Machine-learning estimates, not calculations

crystal  method  remark  work of separation [J/m²]
film of orthorhombic SrGd2O4(001) on cubic BeS(110)  ML-predicted r²SCAN+rVV10  -  1.2
Fddd TiGe2(001) on Fm-3m Cu(111)  ML-predicted r²SCAN+rVV10  -  2.9
film of hexagonal Pt2Ge(10-10) on C15 ScNi2(100)  ML-predicted r²SCAN+rVV10  -  4.7
film of β-WP2(010) on γ′-Cu3Al(001)  ML-predicted r²SCAN+rVV10  -  2
P4/nmm NdOCl(001) on P63/mmc CuScO2(11-20)  ML-predicted r²SCAN+rVV10  -  0.5
Fm-3m Ir(100) on I4/mcm Pt3Ge(101)  ML-predicted r²SCAN+rVV10  -  4.4
film of cubic CoGa(110) on cubic Co2MnSi(211)  ML-predicted r²SCAN+rVV10  -  3.7
film of TiSi2(010) [Fddd] on ilmenite-type CaSnO3(01-12)  ML-predicted r²SCAN+rVV10  this method failed a lab check: work of separation  1.8
film of cubic ZrRu(100) on rhombohedral NaRhO2(10-14)  ML-predicted r²SCAN+rVV10  this method failed a lab check: work of separation  4.4
film of D022 NbGa3(001) on tetragonal Zr3Ge(100)  ML-predicted r²SCAN+rVV10  -  3.3
Pm-3m TbMg(100) on Cmcm La3TaO7(100)  ML-predicted r²SCAN+rVV10  this method failed a lab check: work of separation  1.6
film of TaN(10-10) [P-62m] on monoclinic InTaO4(010)  ML-predicted r²SCAN+rVV10  this method failed a lab check: work of separation  3
film of tetragonal MnAl(001) on fcc Ag(110)  ML-predicted r²SCAN+rVV10  -  2.7
film of cubic ScPd3(110) on β-Mn-type Mo3Al2C(110)  ML-predicted r²SCAN+rVV10  -  4.2
film of cubic HoTl(110) on half-Heusler LiAlGe(110)  ML-predicted r²SCAN+rVV10  this method failed a lab check: work of separation  1.5
film of hexagonal Ta5N6(0001) on hexagonal TaS2(0001)  ML-predicted r²SCAN+rVV10  -  2.8
film of cubic Ta3Al2C(110) on tetragonal InGaAs2(100) [zincblende (110)]  ML-predicted r²SCAN+rVV10  this method failed a lab check: work of separation  2.2
film of cubic LuMg(100) on cubic YPt3(100)  ML-predicted r²SCAN+rVV10  -  5.1
film of D022 NbGa3(001) on tetragonal Ba3SiO5(001)  ML-predicted r²SCAN+rVV10  this method failed a lab check: work of separation  1.1
P4/nmm AcOCl(001) on Ibam Ba2ZnAs2(010)  ML-predicted r²SCAN+rVV10  -  0.2
film of hexagonal NbAu2(11-20) on tetragonal AlInAs2(001) [zincblende (100)]  ML-predicted r²SCAN+rVV10  this method failed a lab check: work of separation  1.7
Ni(111) bonded to Nb2C(01−12)  ML-predicted r²SCAN+rVV10  this method has passed no lab check, and failed one on pairs that react  3.8
film of rutile RuO2(110) on δ-ZnCl2(010)  ML-predicted r²SCAN+rVV10  this method failed a lab check: work of separation  1
Rh(111) bonded to TiSi-ended Ti5Si3(10−11)  ML-predicted r²SCAN+rVV10  this method has passed no lab check, and failed one on pairs that react  5.1
Im-3m W(100) on C2/m In2Si2O7(010)  ML-predicted r²SCAN+rVV10  this method failed a lab check: work of separation  3.2
film of TaN(10-10) [P-6m2] on C15 HfMo2(100)  ML-predicted r²SCAN+rVV10  -  3.4
film of D022 NbGa3(101) on trigonal GeO2(10-11)  ML-predicted r²SCAN+rVV10  this method failed a lab check: work of separation  2.1
film of cubic ZrMo2(110) on rhombohedral Ga2O3(01-12)  ML-predicted r²SCAN+rVV10  this method failed a lab check: work of separation  3
film of tetragonal TiGa3(001) on cubic Xe(111)  ML-predicted r²SCAN+rVV10  this method failed a lab check: work of separation  0.3
P213 FeSi(100) on P4/nmm PrOCl(001)  ML-predicted r²SCAN+rVV10  -  0.6
Pmmn CuTe(001) on P21 Te2O5(10-1)  ML-predicted r²SCAN+rVV10  this method failed a lab check: work of separation  0.3
P4/mmm TaRu(110) on P-6m2 MoP(0001)  ML-predicted r²SCAN+rVV10  -  5.5